Surrogate-model predictions for known or invented materials (not calculations).

With ML-DFT (r2SCAN), we obtain for AlPaBr6Cl2 [C2] an electron effective mass m* of 40 m_e.

Calculations on Y2FeOs3Si4 [No. 115] with ML-DFT (r2SCAN) yield a plasma frequency of 3.0 eV.

Calculations on Co alloyed with Sb (T = 400 K) with ML-DFT (r2SCAN) yield a free energy change per solute atom on segregation from the bulk to grain boundaries of -0.7 eV.

With ML-r2SCAN+rVV10 with HSE06 band edges, we obtain for the Fm-3m SrS (100)/Pnma SrY2O4 (001) interface a valence band step from SrY2O4 to SrS of 1.1 eV.

Calculations on the interface of MgS1−xSex (x = 0.5625) with In0.4375Ga0.5625As0.8125P0.1875, (001) orientation, at the in-plane lattice constant of InAs with ML-HSE06 + spin-orbit coupling (remark: this method failed a lab check) yield a valence band step from In0.4375Ga0.5625As0.8125P0.1875 to MgS0.4375Se0.5625 of -1.8 eV.

Calculations on Bi(0001) on Ti-ended Ti5Si3(0001) (Mn5Si3 structure) with ML-r2SCAN+rVV10 (remark: this method failed a lab check) yield a work of separation (WoS) of 1.7 J m-2.

Calculations on BaAl2Ge2O8 [No. 14] with ML-DFT (r2SCAN) yield an electron effective mass m* of 0.5 m_e.

With ML-r2SCAN+rVV10, we obtain for Rb3Na3CrTeI7 [No. 15] a modulus of rigidity (G) of 8 GPa.

Calculations on amorphous SiO2–Al2O3–Y2O3 (85.1 mol% SiO2, 8.6 mol% Al2O3, 6.3 mol% Y2O3) with ML-DFT (r2SCAN) (remark: a learned potential made the glass) yield an energy of formation (E_form) of -3.0 eV per atom.

With ML-hybrid DFT (HSE06), we obtain for AgNi2RuF8 [P-1] an estimated bandgap of 2.2 eV.

With ML-DFT (r2SCAN), we obtain for a film of Fe3Ca on a-HfSiO4 (remark: a learned potential made the glass) an unrelaxed work of adhesion of 2.0 J m-2.

With ML-r2SCAN+rVV10 with HSE06 band edges, we obtain for single-layer HfS2 on an In (001) electrode (remark: this method failed a lab check) an n-type Schottky barrier of 0.3 eV.

With ML-DFT (r2SCAN), we obtain for UCuSb2 [No. 129] an estimated bandgap of 0.0 eV.

With ML-DD-RSH-CAM, we obtain for Mg on Sb's site in Mg3Sb2 [I41/acd] (remark: further charges may be stable) a (0/+1) donor level above the valence band of 1.1 eV.

Calculations on an AgPd3S4(100) slab [No. 84] with ML-DFT (r2SCAN) yield a work function Φ of 5.4 eV.

With an ML model of a learned potential, we obtain for amorphous Se51Te24As20Sb5 a ρ of 4.8 g cm⁻³.

With ML-DFT (r2SCAN), we obtain for Ti6TaZn5 [No. 71] a formation energy of -0.2 eV per atom.

With ML-r2SCAN with HSE06 band edges, we obtain for a vacancy on the Mn sublattice in SrMnS2 [No. 63] (remark: further charges may be stable) a (-1/0) acceptor level above the valence band of 0.9 eV.

With ML-r2SCAN and r2SCAN+rVV10, we obtain for Mg2SSe [R3m] a high-frequency dielectric constant of 4.0.

With ML-DFT (r2SCAN), we obtain for a Ge3(AsO4)2(011) slab [No. 14] (from the bulk band edges) an ionization potential (IP) of 6.4 eV.

With ML-r2SCAN+rVV10, we obtain for single-layer MoSSe (S side down) on an Au (100) electrode a rigid work of separation of 0.8 J m-2.

With ML-DFT-PBEsol, we obtain for YGa4Al [No. 140] a K_0 of 75 GPa.

Calculations on Al alloyed with Sc (T = 500 K) with ML-DFT (r2SCAN) yield a free energy change per solute atom on segregation from the bulk to grain boundaries of -0.4 eV.

Calculations on an YOF(0001) slab [No. 166] with ML-DFT (r2SCAN) yield an E_surf of 0.5 J m-2.